# Neural-network predictions for materials that may not exist (not first-principles results)

According to ML-HSE06, AlOsO4 in No. 109 has a magnetic energy difference ΔE = E_other − E_FM (lowest-energy other order) of -143 meV per magnetic atom.
At the ML-r2SCAN level, Y3Sc3B4Ru14 in No. 187 shows a single-crystal elastic constant C33 of 316 GPa.